ML estimates for materials that may not exist (not calculations):

## amorphous Mo79Ba21 oxide
ML-r2SCAN with HSE06's shift results
remark: a learned potential made the glass; this method failed a lab check
estimated band gap energy by the Tauc method: 4.13 eV

## Bi2Pt2Pd3 (C2/m, No. 12)
ML-LDA results
heat of formation: -0.18 eV atom⁻¹

## Fe13Sn2 (P-1), (010) surface
ML-r2SCAN results
work function Φ: 4.46 eV

## Sr9Mg6Ta2Nb3N15 (P-1)
ML-r2SCAN results
remark: without LO-TO splitting
highest optical phonon frequency at Γ: 845 cm-1

## Mg5Si (Cmmm), (010) surface
ML-r2SCAN results
E_surf: 0.67 J m⁻²

## amorphous SiAsTe (atomic ratio Si:As:Te = 15:5:80)
ML-r2SCAN+D3 results
remark: a learned potential made the glass
ΔEf: 0.08 eV atom⁻¹

## cubic RbI(100)/cubic BeSe(100)
ML-r2SCAN+rVV10 with HSE06 band edges results
VBO (RbI − BeSe): -1.34 eV

## Er5Si3/InGaAs2(001) metal-semiconductor junction
ML-r2SCAN with HSE06 band edges results
remark: this method failed a lab check; 4f levels left out
n-SBH: -0.30 eV

## Rh4Ru4SnInLa2 (R-3m, No. 166)
ML-r2SCAN results
heat of formation: -0.32 eV atom⁻¹

## rhombohedral RbLaS2(0001)/chalcopyrite-type CuPN2(100), lattice match 3
ML-r2SCAN+rVV10 with HSE06 band edges results
VBO (RbLaS2 − CuPN2): 0.72 eV

## amorphous Y38Nb55P7
ML-r2SCAN results
remark: a learned potential made the glass; the modulus is about 15% above a fully relaxed glass's
modulus of elasticity: 67 GPa

## MgCu2SiSe4 (I-42m, No. 121)
ML-r2SCAN results
r2SCAN-BTE orientationally averaged lattice thermal conductivity at 300 K in the isotopically pure limit: 4.5 W/m-K